Machine-learning estimates, not calculations

β-Ga2O3 (space group C2/m), In on Ga's site next to interstitial Cr by ML-estimated HSE06 (remark: shallow levels aren't counted) => transition level above valence band (+3/+2) 1.33 eV
diamond cubic Si (space group Fd-3m), Au on Si's site next to interstitial Cu by surrogate HSE06 => stabilization energy of the pair in Au_Si(-1) + Cu_i(0) → Au_Si–Cu_i(-1) 1.16 eV
monoclinic HfO2 (space group P21/c), As_Hf-Si_O pair by estimated HSE06 (remark: shallow levels aren't counted) => ε(-1/-3) − E_V 4.2 eV
θ-Al2O3, complex of Sr replacing an Al atom and a Na interstitial by surrogate HSE06 => binding energy of the +1 complex 0.41 eV
TiO2 (space group P42/mnm), +4 state of W in interstitial configuration, rutile by surrogate HSE06 => migration enthalpy 1.74 eV
monoclinic ZrO2, interstitial Co next to interstitial Co by ML-predicted HSE06 (remark: shallow levels aren't counted) => +2/+1 level relative to the VBM 3.74 eV
sphalerite ZnTe, cadmium replacing a zinc atom next to a germanium atom occupying a zinc site by surrogate HSE06 => reaction energy gain for Cd_Zn(0) + Ge_Zn(0) → Cd_Zn–Ge_Zn(0) 0.15 eV
SiC (space group F-43m), Ni hopping via vacancies, 3C, on Si's site, paired with a vacancy of Si, charge 0 by ML-estimated r2SCAN => energy barrier for diffusion (excluding formation) 4.68 eV
wurtzite ZnO (space group P63mc), single Sn atom replacing Zn as a nearest neighbour of the S_O substitutional defect by ML-estimated HSE06 => E_B (neutral) -0.01 eV
cubic diamond (C), nearest-neighbor pair of a N_i interstitial and N at a C site by surrogate HSE06 => Fermi-level-dependent binding energy at mid-gap 3.45 eV
2H-MoS2 (space group P63/mmc), Fe replacing a Mo atom beside a C_S substitution by ML-HSE06 (remark: shallow levels aren't counted) => transition level above valence band (0/-1) 0.72 eV
rhombohedral LaAlO3 (space group R-3c), W on the La site next to a H interstitial by ML-estimated HSE06 (remark: shallow levels aren't counted) => transition level above valence band (+2/+1) 3.65 eV